Sc2MnN3 (space group P-1) by ML-r2SCAN meta-GGA -> electronic permittivity 11.8
Ta2Rh2GaSb (space group I-42d) by ML-r2SCAN meta-GGA -> electronic permittivity 18.4
GaTiAsO6 (space group Pna21) by ML-r2SCAN meta-GGA -> electronic permittivity 5.02
TaSbF10 (space group P63cm) by ML-HSE06 hybrid DFT -> electronic permittivity 2.03
Ga2Te2S (space group Cc) by ML-r2SCAN and r2SCAN+rVV10 -> electronic permittivity 7.98
Ra2Sb2O2Te3 (space group C2/m) by ML-HSE06 hybrid DFT -> electronic permittivity 11.8
tetragonal Cu2S by ML-HSE06 hybrid DFT -> electronic permittivity 9.2
NaAlGeTe4 (space group R-3) by ML-r2SCAN meta-GGA -> electronic permittivity by r2SCAN 7.02
Cs2Pu2O7 (space group C2/m) by ML-HSE06 hybrid DFT -> electronic permittivity 3.87
Bi4B4O11F2 (space group C2/c) by ML-r2SCAN and HSE06 -> electronic permittivity 3.95
Li6Hf2O7 (space group P-1) by ML-r2SCAN meta-GGA -> electronic permittivity by r2SCAN 3.35
Cs2MoO2I4 (space group P21/c) by ML-HSE06 hybrid DFT -> electronic permittivity 3.87
In3Ta3O6(AlO3)2 (space group P-62m) by ML-HSE06 hybrid DFT -> electronic permittivity 5.21
CaTi(AsO4)2 (space group P21) by ML-HSE06, on the structure from r2SCAN -> electronic permittivity in HSE06 3.40
CaSb2O(PO4)2 (space group Pnma) by ML-HSE06 hybrid DFT -> electronic permittivity 3.20
Li2BeSiSe4 (space group I-4) by ML-HSE06 hybrid DFT -> electronic permittivity 4.92